A fitted model's guesses for possibly hypothetical materials (not calculations):

Q: What does ML-DFT-r2SCAN give for tetragonal AlFe$_{3}$LuO$_{12}$Rh$_{3}$ [I4/mmm, no. 139]?
A: The specific isochoric heat capacity c$_{v}$ at T = 298 K is 0.423 J g⁻¹ K⁻¹.

Q: What does ML-r²SCAN+rVV10 give for monoclinic Ag$_{2}$S$_{4}$Sr$_{3}$ [C2/m, no. 12]?
A: The specific isochoric heat capacity c$_{v}$ at T = 298 K is 0.351 J g⁻¹ K⁻¹.

Q: What does ML-DFT-r2SCAN give for tetragonal Hf$_{9}$S$_{2}$ [I4$_{1}$/amd, no. 141]?
A: The specific isochoric heat capacity c$_{v}$ at T = 298 K is 0.156 J g⁻¹ K⁻¹.

Task: estimate the ML-DFT-r2SCAN result for monoclinic Al$_{5}$Bi$_{3}$O$_{15}$Y$_{2}$ [Cm, no. 8].
Answer: specific isochoric heat capacity c$_{v}$ at T = 298 K 0.387 J g⁻¹ K⁻¹

Task: estimate the ML-DFT-r2SCAN result for tetragonal Ba$_{2}$CoCu$_{2}$O$_{2}$S$_{2}$ [I4/mmm, no. 139].
Answer: specific isochoric heat capacity c$_{v}$ at T = 298 K 0.369 J g⁻¹ K⁻¹

Task: estimate the ML-DFT-r2SCAN result for triclinic In$_{4}$O$_{11}$V$_{2}$ [P$\bar{1}$, no. 2].
Answer: specific isochoric heat capacity c$_{v}$ at T = 298 K 0.439 J g⁻¹ K⁻¹

Task: estimate the ML-r²SCAN+U result for triclinic La$_{2}$O$_{6}$SnTi [P$\bar{1}$, no. 2].
Answer: specific isochoric heat capacity c$_{v}$ at T = 298 K 0.385 J g⁻¹ K⁻¹

Task: estimate the ML-DFT-r2SCAN result for monoclinic CdCu$_{2}$Se$_{2}$SiTe$_{2}$ [C2, no. 5].
Answer: specific isochoric heat capacity c$_{v}$ at T = 298 K 0.277 J g⁻¹ K⁻¹

Task: estimate the ML-DFT-r2SCAN result for tetragonal Ac$_{4}$Be$_{3}$Mo$_{7}$Nd$_{14}$O$_{51}$ [I4/m, no. 87].
Answer: specific isochoric heat capacity c$_{v}$ at T = 298 K 0.345 J g⁻¹ K⁻¹

Q: What does ML-DFT-r2SCAN give for monoclinic La$_{2}$Mo$_{3}$O$_{12}$ (lanthanum(III) molybdate) [C2/c, no. 15]?
A: The specific isochoric heat capacity c$_{v}$ at T = 298 K is 0.418 J g⁻¹ K⁻¹.

Q: What does ML-DFT-r2SCAN give for SrPr2Sc2O7 [Imm2]?
A: The specific isochoric heat capacity c$_{v}$ at T = 298 K is 0.431 J g⁻¹ K⁻¹.

Task: estimate the ML-DFT-r2SCAN result for orthorhombic As$_{2}$CaCl$_{4}$ [Amm2, no. 38].
Answer: specific isochoric heat capacity c$_{v}$ at T = 298 K 0.504 J g⁻¹ K⁻¹

Q: What does ML-DFT-r2SCAN give for orthorhombic Ca$_{2}$Cu$_{2}$Sc [Immm, no. 71]?
A: The specific isochoric heat capacity c$_{v}$ at T = 298 K is 0.478 J g⁻¹ K⁻¹.

Q: What does ML-DFT-r2SCAN give for orthorhombic HoLiO$_{2}$ [Pnma, no. 62]?
A: The specific isochoric heat capacity c$_{v}$ at T = 298 K is 0.388 J g⁻¹ K⁻¹.

Task: estimate the ML-DFT-r2SCAN result for tetragonal BaBi$_{2}$MnS$_{5}$ [I4/mcm, no. 140].
Answer: specific isochoric heat capacity c$_{v}$ at T = 298 K 0.274 J g⁻¹ K⁻¹

Task: estimate the ML-DFT-r2SCAN result for hexagonal N$_{2}$PtTa [P6$_{3}$/mmc, no. 194].
Answer: specific isochoric heat capacity c$_{v}$ at T = 298 K 0.188 J g⁻¹ K⁻¹

Task: estimate the ML-DFT-r2SCAN result for rhombohedral As$_{2}$In$_{2}$Mn [R$\bar{3}$m, no. 166].
Answer: specific isochoric heat capacity c$_{v}$ at T = 298 K 0.278 J g⁻¹ K⁻¹

Q: What does ML-r²SCAN+rVV10 give for rhombohedral P$_{3}$Y [R$\bar{3}$m, no. 166]?
A: The specific isochoric heat capacity c$_{v}$ at T = 298 K is 0.473 J g⁻¹ K⁻¹.

Q: What does ML-r²SCAN+U give for triclinic CoF$_{5}$Zn [P$\bar{1}$, no. 2]?
A: The specific isochoric heat capacity c$_{v}$ at T = 298 K is 0.667 J g⁻¹ K⁻¹.

Task: estimate the ML-r²SCAN+rVV10 result for C6H7N3O [C2/c].
Answer: specific isochoric heat capacity c$_{v}$ at T = 298 K 1.15 J g⁻¹ K⁻¹

Q: What does ML-DFT-r2SCAN give for MgAg6Sn [P-6m2]?
A: The specific isochoric heat capacity c$_{v}$ at T = 298 K is 0.248 J g⁻¹ K⁻¹.

Q: What does ML-DFT-r2SCAN give for trigonal Al$_{5}$La$_{3}$Ni$_{3}$Sb$_{8}$ [P3m1, no. 156]?
A: The specific isochoric heat capacity c$_{v}$ at T = 298 K is 0.260 J g⁻¹ K⁻¹.

Task: estimate the ML-r²SCAN+rVV10 result for triclinic F$_{11}$MnSb$_{2}$ [P$\bar{1}$, no. 2].
Answer: specific isochoric heat capacity c$_{v}$ at T = 298 K 0.570 J g⁻¹ K⁻¹

Q: What does ML-DFT-r2SCAN give for trigonal Ac$_{2}$Ag$_{5}$MgScSe$_{8}$ [P321, no. 150]?
A: The specific isochoric heat capacity c$_{v}$ at T = 298 K is 0.246 J g⁻¹ K⁻¹.